Output of a DFT surrogate for materials that may not exist (not first-principles results)

Task: estimate the ML-r2SCAN+rVV10 with HSE06 band edges result for the TiAl(101)/B-type pentoxide-structured Nb2O5(111) interface.
Answer: Schottky barrier Φ_n 0.3 eV